Estimates for ideal, clean interfaces

{"compound": "Pm-3m ThRh3(100) on Fm-3m La(110)", "method": "ML-estimated r²SCAN+rVV10", "interfacial work of separation [J/m^2]": 4.5}